Surrogate-model predictions

orthorhombic Nb$_{2}$C(100) on a chalcopyrite MgGeAs$_{2}$(001) substrate | ML-estimated r2SCAN+rVV10 (remark: this method failed a lab check: work of separation) | work of separation: 2.5 J m⁻²
tetragonal Ba$_{2}$Nb$_{5}$O$_{9}$(001) on a cubic SrCl$_{2}$(110) substrate | ML-estimated r2SCAN+rVV10 (remark: this method failed a lab check: work of separation) | work of separation: 0.7 J m⁻²
NaCl-type PaAs(100) on a hexagonal YB$_{2}$(11$\bar{2}$0) substrate | ML-estimated r2SCAN+rVV10 | work of separation: 1.8 J m⁻²
Fd-3m ScNi2(110) on Fm-3m KI(100) | ML-estimated r2SCAN+rVV10 (remark: this method failed a lab check: work of separation) | work of separation: 0.66 J m⁻²
Pd(001) bonded to CoSi(001) (FeSi structure) | ML-estimated r2SCAN+rVV10 (remark: this method has passed no lab check, and failed one on pairs that react) | work of separation: 3.87 J m⁻²
hexagonal TaSi$_{2}$(0001) on a hexagonal MoS$_{2}$(0001) substrate | ML-estimated r2SCAN+rVV10 (remark: this method failed a lab check: work of separation) | work of separation: 0.75 J m⁻²
β-TeO$_{3}$(11$\bar{2}$0) on a chalcopyrite AgAlTe$_{2}$(110) substrate | ML-estimated r2SCAN+rVV10 | work of separation: 2.37 J m⁻²
I4/mmm Pt2Si(112) on Fm-3m AcH2(111) | ML-estimated r2SCAN+rVV10 | work of separation: 2.49 J m⁻²
cubic ScPtSb(110) on a zircon-type HfSiO$_{4}$(101) substrate | ML-estimated r2SCAN+rVV10 | work of separation: 1.43 J m⁻²
Fd-3m NdMg2(111) on I4/mmm Pt2Si(101) | ML-estimated r2SCAN+rVV10 | work of separation: 3.25 J m⁻²
monoclinic Cu$_{6}$Sn$_{5}$(001) on a body-centered cubic Li(110) substrate | ML-estimated r2SCAN+rVV10 | work of separation: 1.92 J m⁻²
rhombohedral RbSmS$_{2}$(10$\bar{1}$1) on a tetragonal AgAlS$_{2}$(110) substrate | ML-estimated r2SCAN+rVV10 | work of separation: 0.58 J m⁻²
Ru(0001) bonded to TiB(210) (FeB structure) | ML-estimated r2SCAN+rVV10 (remark: this method has passed no lab check, and failed one on pairs that react) | work of separation: 5.73 J m⁻²
trigonal Ag$_{2}$F(01$\bar{1}$1) on a rhombohedral Bi(0001) substrate | ML-estimated r2SCAN+rVV10 | work of separation: 0.73 J m⁻²
cubic LaCd(111) on a monoclinic Pt$_{3}$Si(110) substrate | ML-estimated r2SCAN+rVV10 | work of separation: 3.28 J m⁻²
WC-type ZrTe(11$\bar{2}$0) on a hexagonal Sr(0001) substrate | ML-estimated r2SCAN+rVV10 | work of separation: 1.24 J m⁻²